| Compound | Space group | Functional | Predicted band gap Eg [eV] |
|---|---|---|---|
| Hg3FeO2F6 | R-3m | ML-r2SCAN+U+rVV10 | 0.0 |
| Mn2Pd9As | P4/mmm, #123 | ML-r2SCAN meta-GGA | 0.0 |
| C8H7ClO | P-1, #2 | ML-r2SCAN+rVV10 | 3.2 |
| Ni3CuCd4Zn4 | Cmc21, #36 | ML-r2SCAN+rVV10 | 0.0 |